Estimated by a model fitted to DFT

Fm-3m Pt(100) on P63/mmc Zr2InN(0001) by estimated r²SCAN+rVV10 → interfacial work of separation 6.62 J/m2
Al3Sc(111) bonded to O-terminated PdCoO2(0001) by estimated r²SCAN+rVV10 (remark: this method has passed no lab check, and failed one on pairs that react) → interfacial work of separation 4.47 J/m2
cubic MgSe2(100)/cubic KCl(100) junction by estimated r²SCAN+rVV10 → interfacial work of separation 0.3 J/m2
body-centered tetragonal Pa(101)/tetragonal Nb3Si2(100) junction by estimated r²SCAN+rVV10 → interfacial work of separation 4 J/m2
I4/mmm TiAl3(101) on P-3m1 Zr5Te6(10-10) by estimated r²SCAN+rVV10 → interfacial work of separation 1.88 J/m2
rhombohedral NaRhO2(10-14)/monoclinic AlNbO4(110) junction by estimated r²SCAN+rVV10 → interfacial work of separation 1.25 J/m2
TiAl(101) bonded to HfC(001) by estimated r²SCAN+rVV10 (remark: this method has passed no lab check, and failed one on pairs that react) → interfacial work of separation 2.5 J/m2
Pca21 ZrO2(100) on Fm-3m PbSe(110) by estimated r²SCAN+rVV10 → interfacial work of separation 0.55 J/m2
tetragonal MoSi2(001)/trigonal SnSe2(0001) junction by estimated r²SCAN+rVV10 (remark: this method failed a lab check: work of separation) → interfacial work of separation 1.28 J/m2
cubic BaZrO3(110)/rhombohedral InF3(01-12) junction by estimated r²SCAN+rVV10 → interfacial work of separation 2.13 J/m2
Fd-3m ZrW2(111) on Fm-3m Rb2O(111) by estimated r²SCAN+rVV10 (remark: this method failed a lab check: work of separation) → interfacial work of separation 2.16 J/m2
cubic ErSb(100)/cubic SnTe(100) junction by estimated r²SCAN+rVV10 (remark: this method failed a lab check: work of separation) → interfacial work of separation 1.01 J/m2
tetragonal SrHBr(001)/cubic antiperovskite Na3OCl(100) junction by estimated r²SCAN+rVV10 → interfacial work of separation 0.22 J/m2
rutile-type IrO2(100)/tetragonal HgCdTe2(001) [zincblende (100)] junction by estimated r²SCAN+rVV10 (remark: this method failed a lab check: work of separation) → interfacial work of separation 0.69 J/m2
I-42d ZnSnP2(101) on I-42d ZnCN2(110) by estimated r²SCAN+rVV10 → interfacial work of separation 0.85 J/m2
orthorhombic Sb2S3(100)/cubic CeO2(110) junction by estimated r²SCAN+rVV10 → interfacial work of separation 0.45 J/m2
cubic ScSb(100)/rhombohedral Ni3Se2(01-12) junction by estimated r²SCAN+rVV10 → interfacial work of separation 0.66 J/m2
Pnma Ir2Si(010) on Ia-3 Dy2O3(110) by estimated r²SCAN+rVV10 (remark: this method failed a lab check: work of separation) → interfacial work of separation 1.69 J/m2
hexagonal NbSe2(0001)/hexagonal HfB2(10-11) junction by estimated r²SCAN+rVV10 → interfacial work of separation 1.3 J/m2
K(110) bonded to polar orthorhombic hafnia-structured HfO2(210) by estimated r²SCAN+rVV10 (remark: this method failed a lab check: a work of adhesion's change between two substrates) → interfacial work of separation 0.85 J/m2
SiO2(001) [P41212]/cubic YN(100) junction by estimated r²SCAN+rVV10 → interfacial work of separation 2.85 J/m2
anti-ThCr2Si2-type Gd2BiO2(101)/B2 TmTl(110) junction by estimated r²SCAN+rVV10 → interfacial work of separation 1.59 J/m2
MgCu2-type HfMo2(111)/rhombohedral Al4C3(0001) junction by estimated r²SCAN+rVV10 (remark: this method failed a lab check: work of separation) → interfacial work of separation 2.41 J/m2
tetragonal Ag4SiO4(110)/orthorhombic BeSiN2(010) junction by estimated r²SCAN+rVV10 → interfacial work of separation 1.91 J/m2
P21/m HfTe3(001) on P21/c Pd7Se2(001) by estimated r²SCAN+rVV10 → interfacial work of separation 1.14 J/m2
monoclinic Ni3Sn4(20-1)/rhombohedral RbSmO2(0001) junction by estimated r²SCAN+rVV10 (remark: this method failed a lab check: work of separation) → interfacial work of separation 0.52 J/m2
L12 ScRh3(110)/cubic Ba2MgWO6(100) junction by estimated r²SCAN+rVV10 (remark: this method failed a lab check: work of separation) → interfacial work of separation 2.02 J/m2
cubic VH2(110)/ζ-Fe2N-type W2C(010) junction by estimated r²SCAN+rVV10 → interfacial work of separation 4.23 J/m2
Co(0001) on MoN(0001) (δ-MoN structure) by estimated r²SCAN+rVV10 (remark: this method has passed no lab check, and failed one on pairs that react) → interfacial work of separation 3.57 J/m2
orthorhombic Y3Ge5(001)/orthorhombic LaRh(010) junction by estimated r²SCAN+rVV10 → interfacial work of separation 1.98 J/m2
chalcopyrite MgGeP2(001)/cubic IrP3(100) junction by estimated r²SCAN+rVV10 → interfacial work of separation 2.12 J/m2
cubic ScSb(100)/tetragonal Hf2Si(001) junction by estimated r²SCAN+rVV10 → interfacial work of separation 2.82 J/m2